Output of a DFT surrogate for materials that may not exist (not first-principles results).

Q: What does ML-r2SCAN with HSE06 band edges give for MoP on GaAs(001) (remark: this method failed a lab check)?
A: The electron Schottky barrier is 0.68 eV.

Q: What does ML-r2SCAN with HSE06 band edges give for a film of CrP2 on AlGaN2(000-1) (remark: this method failed a lab check)?
A: The electron Schottky barrier is 1.46 eV.

Task: estimate the ML-r2SCAN with HSE06 band edges result for a film of Cr2AlC on AlGaN2(10-10) (remark: this method failed a lab check).
Answer: electron Schottky barrier 1.76 eV

Q: What does ML-r2SCAN with HSE06 band edges give for a film of IrSn on AlN(10-10) (remark: this method failed a lab check)?
A: The electron Schottky barrier is 3.12 eV.

Q: What does ML-r2SCAN with HSE06 band edges give for Re on 4H-SiC(000-1) (remark: this method failed a lab check)?
A: The electron Schottky barrier is 1.20 eV.

Task: estimate the ML-r2SCAN with HSE06 band edges result for a film of YIn3 on c-BN(110) (remark: this method failed a lab check).
Answer: electron Schottky barrier 2.30 eV

Q: What does ML-r2SCAN with HSE06 band edges give for a film of Hf2Au on diamond(111) (remark: this method failed a lab check)?
A: The electron Schottky barrier is 4.13 eV.

Q: What does ML-r2SCAN with HSE06 band edges give for TiNi on AlGaAs2(001) (remark: this method failed a lab check)?
A: The electron Schottky barrier is 0.76 eV.

Q: What does ML-r2SCAN with HSE06 band edges give for a film of La3S4 on Ge(111) (remark: this method failed a lab check)?
A: The electron Schottky barrier is 0.31 eV.

Q: What does ML-r2SCAN with HSE06 band edges give for a film of YCu5 on InGaAs2(110) (remark: this method failed a lab check)?
A: The electron Schottky barrier is -0.22 eV.

Q: What does ML-r2SCAN with HSE06 band edges give for a film of ScNi2Ga on GaAs(001) (remark: this method failed a lab check)?
A: The electron Schottky barrier is 0.32 eV.

Task: estimate the ML-r2SCAN with HSE06 band edges result for a film of YNi on Si(001) (remark: this method failed a lab check).
Answer: electron Schottky barrier 0.25 eV

Task: estimate the ML-r2SCAN with HSE06 band edges result for a film of Cr3Ga on InGaP2(001) (remark: this method failed a lab check).
Answer: electron Schottky barrier 0.80 eV

Task: estimate the ML-r2SCAN with HSE06 band edges result for a film of Hf4CuSi4 on AlGaN2(000-1) (remark: this method failed a lab check).
Answer: electron Schottky barrier 1.60 eV

Task: estimate the ML-r2SCAN with HSE06 band edges result for AuCu3 on AlGaN2(000-1) (remark: this method failed a lab check).
Answer: electron Schottky barrier 3.03 eV

Task: estimate the ML-r2SCAN with HSE06 band edges result for a film of YIn on AlGaSb2(001) (remark: this method failed a lab check).
Answer: electron Schottky barrier 0.18 eV

Task: estimate the ML-r2SCAN with HSE06 band edges result for a film of NbRh3 on 4H-SiC(000-1) (remark: this method failed a lab check).
Answer: electron Schottky barrier 1.18 eV

Q: What does ML-r2SCAN with HSE06 band edges give for a film of Cr3Ga on AlN(10-10) (remark: this method failed a lab check)?
A: The electron Schottky barrier is 2.69 eV.

Q: What does ML-r2SCAN with HSE06 band edges give for WSi2 on Ge(110) (remark: this method failed a lab check)?
A: The electron Schottky barrier is 0.57 eV.

Q: What does ML-r2SCAN with HSE06 band edges give for a film of Mo3Ga on SiGe(001) (remark: this method failed a lab check)?
A: The electron Schottky barrier is 0.63 eV.

Task: estimate the ML-r2SCAN with HSE06 band edges result for a film of Ru on O-terminated diamond(001) (remark: this method failed a lab check).
Answer: electron Schottky barrier 3.26 eV

Task: estimate the ML-r2SCAN with HSE06 band edges result for YTe on Ge(110) (remark: this method failed a lab check).
Answer: electron Schottky barrier 0.65 eV

Q: What does ML-r2SCAN with HSE06 band edges give for a film of PdBi2 on ZnO(000-1) (remark: this method failed a lab check)?
A: The electron Schottky barrier is 0.62 eV.

Task: estimate the ML-r2SCAN with HSE06 band edges result for Nb3Ga2 on H-terminated diamond(111) (remark: this method failed a lab check).
Answer: electron Schottky barrier 4.74 eV

Task: estimate the ML-r2SCAN with HSE06 band edges result for a film of RuSb on O-terminated diamond(001) (remark: this method failed a lab check).
Answer: electron Schottky barrier 3.05 eV

Task: estimate the ML-r2SCAN with HSE06 band edges result for a film of LaTe on N-terminated diamond(110) (remark: this method failed a lab check).
Answer: electron Schottky barrier 2.27 eV

Q: What does ML-r2SCAN with HSE06 band edges give for a film of PtTe2 on diamond(110) (remark: this method failed a lab check)?
A: The electron Schottky barrier is 3.87 eV.

Task: estimate the ML-r2SCAN with HSE06 band edges result for TiCu2Al on Ga2AsP(001) (remark: this method failed a lab check).
Answer: electron Schottky barrier 0.84 eV

Q: What does ML-r2SCAN with HSE06 band edges give for ZrSi2 on AlGaN2(10-10) (remark: this method failed a lab check)?
A: The electron Schottky barrier is 1.49 eV.

Task: estimate the ML-r2SCAN with HSE06 band edges result for a film of HfSn on 3C-SiC(001) (remark: this method failed a lab check).
Answer: electron Schottky barrier 0.28 eV

Q: What does ML-r2SCAN with HSE06 band edges give for MoPt2Si3 on ZnO(0001) (remark: this method failed a lab check)?
A: The electron Schottky barrier is -0.69 eV.

Task: estimate the ML-r2SCAN with HSE06 band edges result for a film of YIr2 on GaSb(110) (remark: this method failed a lab check).
Answer: electron Schottky barrier 0.28 eV